Output of a DFT surrogate for known or invented materials (not simulated directly):

compound & space group & theory & vibrational free energy (200 K) [meV/atom] \\
\hline
BaCd2As2 & Fddd & ML-r2SCAN+rVV10 & -17.2 \\
MgO6Sc2Sn & R3 & ML-r2SCAN & 62.5 \\
CrNbO5 & P4/nmm & ML-r2SCAN+U & 64.3 \\
ZrVNiO5 & P21/c & ML-r2SCAN+U & 60.7 \\